Estimated by a model fitted to DFT

| compound | theory | work per unit area to separate the interface into two free surfaces [J/m^2] |
|---|---|---|
| fcc Ag (100) on a cubic HoTl (111) substrate | ML-r2SCAN+rVV10 | 1.9 |